## AlF₄K (P4/mmm, tetragonal)
ML-r2SCAN, quasi-harmonic to first order results
r2SCAN-calculated average linear thermal expansivity at T = 300 K: 21.6 ×10⁻⁶ K⁻¹

## amorphous Zr58La42 oxynitride with 5% N
ML-r2SCAN meta-GGA results
remark: a learned potential made the glass
DC dielectric constant: 24.9

## CsScSnCl6 (P312), (0001) surface
ML-r2SCAN+rVV10 results
surface energy per unit area: 0.15 J/m^2

## (010)-oriented B₄Sr surface (Pnma, orthorhombic)
an ML model of the study of adsorption in HSE06+D4 (starting from r2SCAN+rVV10's structures) results
energy of adsorption of CO from the D4-corrected HSE06 hybrid functional: -2.18 eV